Q: What does ML-PBEsol give for Zr5YN4 [C2/m, no. 12]?
A: The heat of formation is -1.54 eV/atom.

Task: estimate the ML-r2SCAN result for the (121) surface of Fe21Co6Mo4Rh3 [Pnnm].
Answer: electron work function 4.69 eV

Q: What does ML-r2SCAN+rVV10 with HSE06 band edges give for Pm-3m PbTiO3(100) on Aem2 Bi2TeO5(100)?
A: The valence band offset Ev(PbTiO3) − Ev(Bi2TeO5) is 0.31 eV.

Q: What does ML-r2SCAN give for an IrSi gate electrode on HfSiO4 (remark: a learned potential made the glass)?
A: The W_sep (unrelaxed) is 1.03 J m-2.

Q: What does ML-r2SCAN+rVV10 give for TlSbH2Cl8 [P-1, no. 2]?
A: The me* is 2.37 m_e.

Q: What does ML-r2SCAN+rVV10 give for ZnCd2HgSe4 [R3m]?
A: The bulk elastic modulus is 56 GPa.

Q: What does ML-HSE06 give for CaZn2S3O12 [P6_3/m, no. 176]?
A: The high-frequency dielectric constant ε∞ is 2.62.

Q: What does ML-r2SCAN+rVV10 give for BiAl2Cs3As2(001) [Cmce, no. 64]?
A: The E_vac − E_VBM is 1.84 eV.